Learned estimates of DFT results for real and hypothetical materials.

We ran ML-r2SCAN on Mg3WO6 (Ia-3, No. 206) (T = 300 K) and found that its isotopically pure lattice thermal conductivity is 5.3 W/(m K).
We ran ML-r²SCAN+rVV10 on Rb2SnSeS2 (C2/m, No. 12) (T = 300 K) and found that its isotopically pure lattice thermal conductivity is 0.52 W/(m K).
We ran ML-r2SCAN on MgPr2PdO5 (Cc, No. 9) (T = 300 K) and found that its isotopically pure lattice thermal conductivity is 3.3 W/(m K).
When Fe2WO4 (R-3, No. 148) (T = 300 K) is calculated with ML-r²SCAN+U, the isotopically pure lattice thermal conductivity is 6.3 W/(m K).
We ran ML-r²SCAN+rVV10 on Ag2HgSiS4 (I-4, No. 82) (temperature: 300) and found that its mean lattice thermal conductivity with one isotope of each element at 300 K by the Boltzmann equation in r2SCAN is 0.308 W/(m K).
When KYZr2Te6 (P-31m, No. 162) is calculated with ML-r²SCAN+rVV10, the mean lattice thermal conductivity with one isotope of each element at 300 K by the Boltzmann equation in r2SCAN is 1.68 W/(m K).
When BaCa2Sb2 (P-3m1, No. 164) (T = 300 K) is calculated with ML-r²SCAN+rVV10, the isotopically pure lattice thermal conductivity is 3.6 W/(m K).
When FeAl2 (I4/mmm, No. 139) (temperature: 300) is calculated with ML-r2SCAN, the mean lattice thermal conductivity with one isotope of each element at 300 K by the Boltzmann equation in r2SCAN is 30.4 W/(m K).
We ran ML-r2SCAN on Al2GeSe (I-42d, No. 122) and found that its mean lattice thermal conductivity with one isotope of each element at 300 K by the Boltzmann equation in r2SCAN is 23.9 W/(m K).
When K4Ce3ScS8 (R-3m) (at 300 K) is calculated with ML-r2SCAN, the isotopically pure lattice thermal conductivity is 3.02 W/(m K).
We ran ML-r²SCAN+rVV10 on K2AgSbS3 (P2_13, No. 198) (T = 300 K) and found that its isotopically pure lattice thermal conductivity is 0.39 W/(m K).
When SrEuMg4Sb4 (P2/m, No. 10) (T = 300 K) is calculated with ML-r²SCAN+rVV10, the isotopically pure lattice thermal conductivity is 3.4 W/(m K).
We ran ML-r2SCAN on CaGd2Mg2Si3O12 (I4_1/acd, No. 142) (T = 300 K) and found that its isotopically pure lattice thermal conductivity is 4.5 W/(m K).
When CsTl3Se2 (C2/m, No. 12) is calculated with ML-r2SCAN, the mean lattice thermal conductivity with one isotope of each element at 300 K by the Boltzmann equation in r2SCAN is 0.308 W/(m K).
When Cd2ZnSe3 (Cc) is calculated with ML-r²SCAN+rVV10, the mean lattice thermal conductivity with one isotope of each element at 300 K by the Boltzmann equation in r2SCAN is 4.3 W/(m K).
When CaNiO2 (R-3m, No. 166) is calculated with ML-r2SCAN, the mean lattice thermal conductivity with one isotope of each element at 300 K by the Boltzmann equation in r2SCAN is 14.0 W/(m K).